Approximate values: calculated results with some random noise added.

Note that the approximate HSE06 hybrid DFT complex binding energy for neutral defects (energy released on pairing) for the complex formed by N replacing S and P replacing S in 2H-MoS₂ (No. 194) is 0.38 eV.
Within the approximate HSE06 hybrid DFT approximation, the complex binding energy for neutral defects (energy released on pairing) for the complex formed by Na replacing Sr and a Sr monovacancy in tetragonal SrTiO₃ (No. 140) (remark: sensitive to the host's soft mode; the perfect host can distort, which the reference lacks; the host may rearrange around Na_Sr–v_Sr(0); the host may rearrange around v_Sr(0)) takes the value 0.8 eV.
For the complex formed by O replacing S and W replacing Mo in molybdenite (MoS₂) (No. 194), the complex binding energy for neutral defects (energy released on pairing) expected from approximate HSE06 hybrid DFT is about 0.19 eV.
According to approximate HSE06 hybrid DFT, the complex binding energy for neutral defects (energy released on pairing) for the complex formed by Y replacing Hf and an O monovacancy in monoclinic HfO₂ (No. 14) equals 4.0 eV.
Approximate HSE06 hybrid DFT predicts the complex binding energy for neutral defects (energy released on pairing) for the complex formed by N replacing O and Ti replacing Mg in B1 MgO to be about 4.6 eV.
The entry for the complex formed by As at a substitutional site and As at a substitutional site in Si-I records the approximate HSE06 hybrid DFT complex binding energy for neutral defects (energy released on pairing) as -0.1 eV.
As for the complex formed by Te replacing As and a Ga monovacancy in CuAu-I ordered In₀.₅Ga₀.₅As (ordered alloy structure) (remark: v_Ga can rearrange into a lower defect), the complex binding energy for neutral defects (energy released on pairing) with approximate HSE06 hybrid DFT comes out at 1.61 eV.
Approximate HSE06 hybrid DFT | Al on Si's site next to Bi on Si's site in diamond cubic Si (Fd-3m) | complex binding energy for neutral defects (energy released on pairing) | about 1.53 eV
The complex binding energy for neutral defects (energy released on pairing) obtained with approximate HSE06 hybrid DFT for the complex formed by B replacing Si and S replacing C in 4H-SiC is 3.9 eV.
